# Machine-learning estimates for known or invented materials (not first-principles results)

[ML-HSE06+D3] monoclinic BaPb7Ti12O32 (space group No. 8): ΔHf = -2.68 eV atom⁻¹
[ML-HSE] tetragonal CLa2ZrO7 (space group No. 91): predicted bandgap energy = 5.42 eV
[ML-HSE06 + SOC] interface of ZnxCd1−xSe (x = 0.5) with In0.625Al0.375As0.8125Sb0.1875, pseudomorphic on GaSb(001) (remark: this method failed a lab check): hole barrier from the first layer into the second layer = -0.76 eV
[ML-r²SCAN] orthorhombic Zr2Mo3Ge4 (space group No. 62), (001) surface: work function Φ = 4.23 eV
[ML-r²SCAN] Mg2GeS4 (space group Pnma): modulus of rigidity = 31.8 GPa
[ML-r²SCAN+rVV10] HgZn2S3 (space group Cm): electron effective mass m* = 0.167 m_e
[ML-r²SCAN] HfTi7O16 (space group P-42m), (001) surface: VBM depth below vacuum = 7.52 eV
[ML-r²SCAN+rVV10] Cu3NiTi8S16 (space group R3m), (11-20) surface: work function Φ = 5.27 eV
[ML-r²SCAN with HSE06 band edges] monoclinic Cu2B2SeS3 (space group No. 5), scandium replacing copper (remark: further charges may be stable): (+/0) thermodynamic transition level above the valence band edge = 1.70 eV
[ML-r²SCAN] Hf3Ta2C5 (space group R-3m): predicted bandgap energy = 0.00 eV
[ML-r²SCAN with HSE06 band edges] ZrB2 contact to Si(110), with interfacial P (remark: this method failed a lab check): Schottky barrier to the conduction band = 0.37 eV
[ML-HSE06 + SOC] interface of GaxAl1−xN (x = 0.375) with InxAl1−xN (x = 0.3125), pseudomorphic on GaN(10−10) (remark: this method failed a lab check): hole barrier from the first layer into the second layer = -0.27 eV